Learned estimates of DFT results for materials that may not exist:

Q: What does ML-r2SCAN with spin–orbit coupling give for K9Ba6Lu3Sb6As4 (Ibam)?
A: The conduction-band spin splitting is 0.0 meV.

Q: What does ML-r2SCAN with spin–orbit coupling give for NaZr2N3 (Immm)?
A: The conduction-band spin splitting is 0.0 meV.

Task: estimate the ML-r2SCAN with spin–orbit coupling result for Rb2KZn2Cl7 (I4/mmm).
Answer: conduction-band spin splitting 0.0 meV

Task: estimate the ML-r2SCAN with spin–orbit coupling result for K2RbSrSn2Br9 (I4/mmm).
Answer: conduction-band spin splitting 0.0 meV

Q: What does ML-r2SCAN with spin–orbit coupling give for Li4Ni2P2O11 (P-1)?
A: The conduction-band spin splitting is 0.0 meV.

Task: estimate the ML-r2SCAN with spin–orbit coupling result for Ba3P6O6N8 (P-3).
Answer: conduction-band spin splitting 0.0 meV

Task: estimate the ML-r2SCAN with spin–orbit coupling result for C12H10S2 (P-1).
Answer: conduction-band spin splitting 0.0 meV

Q: What does ML-r2SCAN with spin–orbit coupling give for Ba(SeH)Br (C2/m)?
A: The conduction-band spin splitting is 0.0 meV.

Task: estimate the ML-r2SCAN with spin–orbit coupling result for Y4O4S3 (Amm2).
Answer: conduction-band spin splitting 0.0 meV

Task: estimate the ML-r2SCAN with spin–orbit coupling result for Si3H4 (I-42d).
Answer: conduction-band spin splitting 0.0 meV

Task: estimate the ML-r2SCAN with spin–orbit coupling result for Ca3SiTe (Pm-3m).
Answer: conduction-band spin splitting 0.0 meV

Q: What does ML-r2SCAN with spin–orbit coupling give for ZnSN2 (R-3m)?
A: The conduction-band spin splitting is 0.0 meV.

Q: What does ML-r2SCAN with spin–orbit coupling give for Li2ZnSbH (P21/m)?
A: The conduction-band spin splitting is 0.0 meV.

Task: estimate the ML-r2SCAN with spin–orbit coupling result for Sr2NbN3 (Cmce).
Answer: conduction-band spin splitting 0.0 meV

Task: estimate the ML-r2SCAN with spin–orbit coupling result for C4H7ON (P-1).
Answer: conduction-band spin splitting 0.0 meV

Q: What does ML-r2SCAN with spin–orbit coupling give for CaMoON2 (Pmc21)?
A: The conduction-band spin splitting is 8.9 meV.

Q: What does ML-r2SCAN with spin–orbit coupling give for Ac2SnI2 (R-3m)?
A: The conduction-band spin splitting is 0.0 meV.

Q: What does ML-r2SCAN with spin–orbit coupling give for GdBrI2 (Pba2)?
A: The conduction-band spin splitting is 7.9 meV.

Task: estimate the ML-r2SCAN with spin–orbit coupling result for Cs2ZrF6 (P42/mnm).
Answer: conduction-band spin splitting 0.0 meV

Q: What does ML-r2SCAN with spin–orbit coupling give for LaScSe3 (P21/m)?
A: The conduction-band spin splitting is 0.0 meV.

Q: What does ML-r2SCAN with spin–orbit coupling give for LaYAl2Zn2Se8 (I-4)?
A: The conduction-band spin splitting is 0.2 meV.

Task: estimate the ML-r2SCAN with spin–orbit coupling result for NaV3O8 (P-3m1).
Answer: conduction-band spin splitting 0.0 meV

Q: What does ML-r2SCAN with spin–orbit coupling give for Al3SF7 (C2/c)?
A: The conduction-band spin splitting is 0.0 meV.

Task: estimate the ML-r2SCAN with spin–orbit coupling result for BaBi2TiS6 (R3).
Answer: conduction-band spin splitting 147.0 meV

Task: estimate the ML-r2SCAN with spin–orbit coupling result for SrMgOTe (Pnma).
Answer: conduction-band spin splitting 0.0 meV

Q: What does ML-r2SCAN with spin–orbit coupling give for Cs2Nb2CrGaBi2O12 (R3)?
A: The conduction-band spin splitting is 19.7 meV.

Task: estimate the ML-r2SCAN with spin–orbit coupling result for Ba5Sb2OS (Cmc21).
Answer: conduction-band spin splitting 0.0 meV

Q: What does ML-r2SCAN with spin–orbit coupling give for SrAc2WO7 (P21/c)?
A: The conduction-band spin splitting is 0.0 meV.

Q: What does ML-r2SCAN with spin–orbit coupling give for KTlRe2O8 (Pmn21)?
A: The conduction-band spin splitting is 27.2 meV.

Q: What does ML-r2SCAN with spin–orbit coupling give for Ni2SnO6 (C2/m)?
A: The conduction-band spin splitting is 0.0 meV.

Q: What does ML-r2SCAN with spin–orbit coupling give for LiP3O8 (C2/m)?
A: The conduction-band spin splitting is 0.0 meV.

Task: estimate the ML-r2SCAN with spin–orbit coupling result for Y2SiO5 (Cmcm).
Answer: conduction-band spin splitting 0.0 meV